Machine-learning estimates, not calculations

HfZrO4 (Pc), Li replacing Hf neighboring a vacancy on the Zr sublattice (LiHf–VZr), modeled as an ordered alloy by surrogate HSE06 (remark: shallow levels aren't counted) => (0/−1) charge transition level above the VBM 1.14 eV
zinc-blende ZnS, As replacing Zn neighboring a Zn interstitial (As(Zn)–Zn(i)) by ML-estimated HSE06 (remark: shallow levels aren't counted) => (+1/−1) charge transition level above the VBM 2.82 eV